A fitted model's guesses for possibly hypothetical materials (not first-principles results)

crystal & theory & remark & ideal work of separation [J m-2] \\
\hline
V2C(111)–Ce(111) interface & ML-r²SCAN+rVV10 & this method failed a lab check & 3.31 \\